Source of all values: a machine-learned model estimating the named method's output, not calculations or measurements. Some random noise has been added.

The table lists the estimated r2SCAN bulk-to-interface transfer energy (dopant energy at the best interface site minus that in the semiconductor) for Co at an interstitial site where TiAl2 (relaxed from COD 1528043) meets Si(001) (remark: an idealized interface) as about -1.9 eV.
The estimated r2SCAN+rVV10 relaxed work of separation (impurity left on the energetically preferred surface) for rock salt-type TaN(001) coated with Mo(110), with 10.4 Cr atoms per square nanometre at the boundary (remark: this method has passed no lab check, and failed one on pairs that react) is 4.36 J/m².
The interstitial-to-cluster binding energy that estimated HSE06 assigns to the Nb_i defect bound to a vacancy with two N on neighbouring lattice sites in germanium (remark: all defects neutral) is 4.3 eV.
Estimated HSE06 predicts the neutral-pair binding energy for a complex of one Nb atom in an interstitial position and Br at a site normally held by F at nearest-neighbour separation in fluorite CaF2 to be -0.43 eV.
